LaTe/AlN(0001)
functional: ML-r2SCAN with HSE06 band edges
remark: this method failed a lab check
electron barrier: 0.90 eV

RhTe/6H-SiC(0001)
functional: ML-r2SCAN with HSE06 band edges
remark: this method failed a lab check
electron barrier: 0.81 eV

Pd2B/CdZnTe2(110)
functional: ML-r2SCAN with HSE06 band edges
remark: this method failed a lab check
electron barrier: 0.62 eV

Ni3B/BP(001)
functional: ML-r2SCAN with HSE06 band edges
remark: this method failed a lab check
electron barrier: 1.30 eV

TiS on Si(111), with segregated As
functional: ML-r2SCAN with HSE06 band edges
remark: this method failed a lab check
electron barrier: 0.26 eV

VN/N-terminated diamond(100)
functional: ML-r2SCAN with HSE06 band edges
remark: this method failed a lab check
electron barrier: 3.43 eV

ScNiSi on AlGaN2(0001)
functional: ML-r2SCAN with HSE06 band edges
remark: this method failed a lab check
electron barrier: 1.51 eV

Sn/c-BN(001)
functional: ML-r2SCAN with HSE06 band edges
remark: this method failed a lab check
electron barrier: 3.26 eV

Ta5Sb4 on Ge(111)
functional: ML-r2SCAN with HSE06 band edges
remark: this method failed a lab check
electron barrier: 0.63 eV

La4Rh3 on AlGaN2(000-1)
functional: ML-r2SCAN with HSE06 band edges
remark: this method failed a lab check
electron barrier: 2.26 eV

Lu on c-BN(001)
functional: ML-r2SCAN with HSE06 band edges
remark: this method failed a lab check
electron barrier: 3.40 eV

MoIr3/ZnO(10-10)
functional: ML-r2SCAN with HSE06 band edges
remark: this method failed a lab check
electron barrier: 0.10 eV